Predictions of a model fitted to DFT for real and hypothetical materials.

With ML-GGA-PBEsol, we obtain for Hf3HgB4Pb (No. 156) an estimated Eg of 0.0 eV.

With ML-GGA-PBEsol, we obtain for Re3Ge (No. 221) an electron-phonon resistivity at 300 K of 32 micro-ohm cm.

With ML-r²SCAN, we obtain for melt-quenched amorphous Hf0.79Ta0.16Ni0.05 (remark: a learned potential made the glass) a formation energy per atom (E_form) of 0.1 eV/atom.

With ML-r2SCAN+rVV10, we obtain for glassy C-Ge-H (15 at.% Ge and 7 at.% H, balance C, density 3.136 g/cm³) (remark: a learned potential made the glass) a formation energy per atom (E_form) of 0.6 eV/atom.